Estimates for ideal, clean interfaces

| Formula | Functional | Remark | Work of separation per unit area [J/m²] |
|---|---|---|---|
| In(101) [I4/mmm]/KF(100) [Fm$\bar{3}$m] | ML-r²SCAN+rVV10 | this method failed a lab check: work of separation | 0.28 |
| In$_4$Te$_3$(010) [Pnnm]/CdTe(110) [F$\bar{4}$3m] | ML-r²SCAN+rVV10 | - | 0.29 |
| ZrMo$_2$(100) [Fd$\bar{3}$m]/KPrO$_2$(10$\bar{1}$4) [R$\bar{3}$m] | ML-r²SCAN+rVV10 | this method failed a lab check: work of separation | 1.33 |
| Ag(100) [Fm$\bar{3}$m]/ScAl$_3$(111) [Pm$\bar{3}$m] | ML-r²SCAN+rVV10 | - | 2.23 |
| CuInS$_2$(110) [I$\bar{4}$2d]/TlInS$_2$(0001) [P6$_3$/mmc] | ML-r²SCAN+rVV10 | - | 0.31 |
| ZnF$_2$(100) [P4$_2$/mnm]/ThO$_2$(110) [Fm$\bar{3}$m] | ML-r²SCAN+rVV10 | - | 0.83 |
| LiZn(100) [Fd$\bar{3}$m]/Ru(10$\bar{1}$0) [P6$_3$/mmc] | ML-r²SCAN+rVV10 | - | 3.09 |
| P63mc GaN(0001)B on Fm-3m Li2O(111) | ML-r²SCAN+rVV10 | - | 1.9 |